Please note that all values here are machine-learned estimates of the indicated method's results, not actual calculations or measurements. Some random noise has been added.

Evaluating the interface segregation energy for In substituting for Si at the ScCu/Si(100) interface (remark: an idealized interface) with surrogate DFT (r2SCAN) gives about -1.3 eV.
What does surrogate DFT (r2SCAN) give for the minimum segregation energy (interface minus semiconductor interior, at the most favourable site) of a single Ru interstitial in the interfacial region of Gd₃Si₅ (AlB2 type with ordered vacancies)/Ge(110) (remark: an idealized interface)? -5.0 eV.
Checked the surrogate DFT (r2SCAN) interface segregation energy for the Be-on-Si substitution at the boundary between Si₃Ge(001) and a film of a-Sc₂O₃ (remark: an idealized interface; a learned potential made the glass) and got about -1.03 eV.
System: Re(0001)/NbN(001) with 7.2 atoms of Al per square nanometre between film and substrate (remark: not checked against measurements); functional: surrogate DFT (r2SCAN); interfacial work of separation (both surfaces relaxed, impurity retained by the one that binds it more strongly): 1.6 J/m^2.
Next is Tl(0001) bonded to W₂C(111) with 10.9 atoms of F per square nanometre in between (remark: not checked against measurements), where surrogate DFT (r2SCAN) puts the relaxed separation work (lower of the values for leaving the impurity on the film or on the substrate) at about 0.74 J/m^2.
Surrogate hybrid DFT (HSE06) puts the binding energy of the complex (isolated defects minus complex) for neutral defects for the barium–zirconium complex (Ba_Ge–Zr_i) in α-Ge at 2.28 eV.
Q: What is the surrogate hybrid DFT (HSE06) binding energy (positive if they attract) (between neutral defects) for a pair made of a substitutional barium impurity at the silicon site and a substitutional cobalt impurity at the germanium site in zinc-blende SiGe (alloy with ordered site occupancy)? A: 1.3 eV.
In the surrogate hybrid DFT (HSE06) description of Ru on Ge's site next to interstitial Na in diamond-cubic Ge (Fd-3m), the complex binding energy (neutral defects, energy released on pairing) is 0.90 eV.
With exchange and correlation described by surrogate DFT (r2SCAN), the bulk-to-interface transfer energy (dopant energy at the best interface site minus that in the semiconductor) for substitutional As at the interface of Si(100) with an overlayer of Sb (remark: an idealized interface) is -0.2 eV.
With surrogate r2SCAN+rVV10, the relaxed interfacial work of separation for the Ag(001)-on-RuB₂(110) interface carrying 0.31 ML of C (remark: this method has passed no lab check, and failed one on pairs that react) is 1.8 J/m^2.
For the F_{i}-O_{i} complex in MgO (magnesium monoxide), the surrogate hybrid DFT (HSE06) binding energy (positive if they attract) (between neutral defects) is 0.74 eV.
